{"formula": "trigonal CeHIF", "sg": "P3̄m1", "xc": "ML-r²SCAN+rVV10", "predicted direct band gap [eV]": 1.0}
{"formula": "B3AlSb4", "sg": "I-42m", "xc": "ML-hybrid DFT (HSE06)", "predicted direct band gap [eV]": 1.2}
{"formula": "monoclinic LaPd₂F₈", "sg": "C2/m", "xc": "ML-DFT (r2SCAN)", "predicted direct band gap [eV]": 0.8}
{"formula": "V4Co5As5", "sg": "I-4", "xc": "ML-GW (G₀W₀@r²SCAN)", "predicted direct band gap [eV]": 1.2}
{"formula": "HgCa2Te3", "sg": "P-3m1", "xc": "ML-r²SCAN+rVV10", "predicted direct band gap [eV]": 1.0}
{"formula": "monoclinic EuMoO₄Cl", "sg": "P2₁/c", "xc": "ML-DFT (r2SCAN)", "predicted direct band gap [eV]": 0.4}
{"formula": "monoclinic OsIrSiP₇", "sg": "Pc", "xc": "ML-hybrid DFT (HSE06)", "predicted direct band gap [eV]": 1.7}
{"formula": "monoclinic GeClF", "sg": "P2₁/m", "xc": "ML-r²SCAN+rVV10", "predicted direct band gap [eV]": 3.8}
{"formula": "rhombohedral Ca₃In(LaO₃)₃", "sg": "R3̄", "xc": "ML-hybrid DFT (HSE06)", "predicted direct band gap [eV]": 5.1}
{"formula": "Ba5AlMo2O11", "sg": "Pnma", "xc": "ML-r²SCAN+U", "predicted direct band gap [eV]": 1.2}
{"formula": "GeOS", "sg": "P213", "xc": "ML-r²SCAN+rVV10", "predicted direct band gap [eV]": 3.4}
{"formula": "tetragonal KTlPuF₆", "sg": "P4₂nm", "xc": "ML-hybrid DFT (HSE06)", "predicted direct band gap [eV]": 3.6}
{"formula": "tetragonal CuAs₂O₆", "sg": "P4₂/nmc", "xc": "ML-DFT (r2SCAN)", "predicted direct band gap [eV]": 1.0}
{"formula": "KNa3Ge8P4S4", "sg": "P42/nmc", "xc": "ML-DFT (r2SCAN)", "predicted direct band gap [eV]": 1.5}
{"formula": "Ag2TlSbCl6", "sg": "R3", "xc": "ML-r²SCAN+rVV10", "predicted direct band gap [eV]": 3.1}
{"formula": "monoclinic K₇La₂Cu₇Rh₇Cl₄₇", "sg": "C2", "xc": "ML-r²SCAN+rVV10", "predicted direct band gap [eV]": 0.4}
{"formula": "tetragonal BeZn₃Cd₂Te₆", "sg": "I4̄2d", "xc": "ML-r²SCAN+rVV10", "predicted direct band gap [eV]": 1.8}
{"formula": "trigonal ordered Cs₁.₅K₀.₅LiBi", "sg": "P3m1", "xc": "ML-hybrid DFT (HSE06)", "predicted direct band gap [eV]": 0.8}
{"formula": "Zn2P2Se6", "sg": "C2/m", "xc": "ML-r²SCAN+rVV10", "predicted direct band gap [eV]": 2.0}
{"formula": "triclinic ordered Cs₁.₅Li₁.₅AlCl₃F₃", "sg": "P1̄", "xc": "ML-DFT (r2SCAN)", "predicted direct band gap [eV]": 6.3}
{"formula": "monoclinic Rb₂Hg(SeO₃)₂", "sg": "C2/m", "xc": "ML-hybrid DFT (HSE06)", "predicted direct band gap [eV]": 3.8}
{"formula": "ZrTi3Se4O16", "sg": "P21", "xc": "ML-r²SCAN+rVV10", "predicted direct band gap [eV]": 3.0}
{"formula": "orthorhombic CsNa₂SbSe₄", "sg": "P2₁2₁2", "xc": "ML-hybrid DFT (HSE06)", "predicted direct band gap [eV]": 2.3}
{"formula": "tetragonal ZnIn₁₄P₁₆", "sg": "I4̄2m", "xc": "ML-DFT (r2SCAN)", "predicted direct band gap [eV]": 0.5}